According to ML-r²SCAN, Ni and Sb on each other's sites in CeNi2Sb2 (space group P4/nmm) (charge: 0) has an energy to exchange two nearby atoms of 2.7 eV.

According to ML-r2SCAN+rVV10 on a learned potential's paths, migration of the Ag interstitial in chalcopyrite silver indium ditelluride (ion charge: 1, path: the easiest) has a migration barrier of 0.2 eV.

At the ML-r²SCAN level, the a-SiO₂/a-HfO₂ interface with Ge–Tm oxide interlayer (cation ratio 50:50) (remark: a learned potential made the glass; this method failed a lab check; the HfO2 is largely crystalline) shows a threshold shift of -0.13 V.

At the ML-r2SCAN with hybrid band edges level, a-BLaO₃ in contact with Si₃Ge (remark: a learned potential made the glass; this method failed a lab check) shows an electron barrier of 2.7 eV.

According to ML-r²SCAN, La₃WSi₆O₁₈ (space group P3) has a bulk modulus of 83 GPa.

According to ML-r²SCAN, the LuB₂–Ga₂AsP(001) interface has an interface energy of 0.7 J/m².

At the ML-r2SCAN with HSE06 band edges level, the ZrB₂–Ge(001) interface (remark: this method failed a lab check) shows an electron barrier of 0.5 eV.

At the ML-r²SCAN level, ZrSi₃ on an a-SiO₂ substrate (remark: a learned potential made the glass) shows a unrelaxed work of separation of 0.6 J/m².

According to ML-r2SCAN+rVV10, Mo(110) on LaScO3(100) (orthorhombic perovskite structure) (remark: this method failed a lab check) has a work of separation of 2.0 J/m².

According to ML-HSE, melt-quenched amorphous Ge₃₄As₁₅Sb₃Te₁₃Se₃₅ (at.%) (remark: a learned potential made the glass) has a predicted gap without tail states of 1.6 eV.

According to ML-r²SCAN, Ta₄MoC₅ (space group I4/m) has a predicted band gap of 0.0 eV.

According to ML-HSE06 + SOC, the junction between InGaSb (In content 37.5%) and InAs on MgS₀.₇₅Te₀.₂₅(001) (remark: this method failed a lab check) has a hole barrier from the first layer into the second of 0.9 eV.

According to ML-r²SCAN, the MoIr–3C-SiC(001) interface has an interface energy of 1.9 J/m².

According to ML-r2SCAN+rVV10, Sn₂MoO₄ (space group P2₁/c) has a shear modulus of 32 GPa.

According to ML-r²SCAN, Ni₃Cu₇ (space group C2/m) has a shear modulus of 66 GPa.

According to ML-r2SCAN+rVV10, CaHAsO₃·H₂O (space group P2₁/c) has a mean electron mass of 1.2 electron masses.